# Surrogate-model predictions for known or invented materials

ML-r2SCAN with HSE06's shift run on Se₀.₃₇Sb₀.₃₂Ge₀.₁₉Sn₀.₁₂ glass (remark: a learned potential made the glass; this method failed a lab check) finished: predicted Tauc gap = 0.44 eV